Estimates, from a fitted model

Columns: ML-estimated band gap energy [eV]; ML-estimated formation enthalpy [eV atom⁻¹]; ML-estimated atomic volume [Å³]; ML-estimated melting point T_m [kelvins]; ML-estimated shear modulus G [gigapascals]
SrCsPO4 is 7.21 -3.00 16.22 1570 27
AlS0.01N0.99 is 6.10 -1.65 10.43 2888 130
SmKGeS4 is 3.10 -1.47 25.7 1271 15
RbBiTe2S6 is 1.59 -0.35 27.9 749 11
Mg3Nd2Ba6Te4O20 is 3.77 -2.65 15.92 1606 45
Na2PO3F is 7.16 -2.68 12.81 1178 25
Cu0.881Ga5.4331In0.1109Se7.575 is 1.90 -0.72 23.9 1255 24
CuAl0.79In0.21Se2 is 2.13 -0.72 22.1 1340 27
Cs2Sn0.93In0.1I5.9 is 1.21 -1.07 44.5 709 5.0
Hg3Sb2S2Cl8 (C2/m) is 3.35 -0.77 27.0 565 9
Hg15SbTe9AsSe6 is 0.62 -0.16 30.1 767 13
ordered KAg2SbS1.5Se1.5 is 1.77 -0.50 25.9 837 11
HoPt0.092Ni0.828Sb (F-43m) is 0.14 -1.00 21.0 1760 59
Ti2Rb5Cl13 is 2.33 -2.06 28.4 768 7.3
Mn0.73Zn0.27Ga2Se4 is 2.48 -0.79 24.6 1262 22
PBiSe2O8 is 3.85 -1.45 13.90 927 27
Pb2Lu1.1Nb0.9O6 is 3.09 -2.48 14.28 1693 52
Cr(IO3)3 is 2.32 -0.66 14.46 865 25
ordered Ba1.5Ca0.5ZnGe3As4 is 0.71 -0.61 25.1 1227 31
Sn2Mg3Ca (C2/m) is 0.25 -0.43 26.1 1150 32
Al0.02Ga0.98Sb is 0.74 -0.22 28.5 957 33
FeC2N2 is 3.99 0.24 15.11 765 20
Zn0.9Ca0.1CN2 is 4.05 -0.22 13.43 1118 24
Zn0.22Cd2.78P2 is 0.78 -0.22 22.8 1094 25